In what follows, the ML-estimated elastic constant C12 of Ni2Sn is taken as 129 GPa.